Machine-learning estimates, not calculations

Crystal  Space group  System  Theory  Result
4H-carborundum  -  Sb(Si)–Co(i) center  ML-DFT-HSE06  pair binding energy (Sb(Si)^• + Co(i)′ -> (Sb(Si)–Co(i))^×, energy released on pairing) 0.66 eV
monoclinic zirconium(IV) oxide  P2_1/c, No. 14  F(O)–S(O) center  surrogate DFT-HSE06  pair binding energy (Fermi level in the middle of the gap, energy released on pairing) 0.23 eV